ErAlGeO5 (space group #55) by ML-r2SCAN + SOC (remark: 4f levels left out) -> r²SCAN energy gap with spin-orbit interaction 4.8 eV
C6I2Cl4 (space group #14) by ML-r2SCAN + SOC -> r²SCAN energy gap with spin-orbit interaction 3.2 eV
KY(RuO3)Cl2 (space group #14) by ML-r2SCAN + SOC -> r²SCAN energy gap with spin-orbit interaction 1.1 eV
Ba2ZrTe4 (space group P21/m) by ML-r2SCAN + SOC -> r²SCAN energy gap with spin-orbit interaction 1.6 eV